According to ML-r²SCAN+U, Na5Mn6O12 (space group Pmn21) has a splitting between the top valence band and the next same-spin band of 0.002 eV.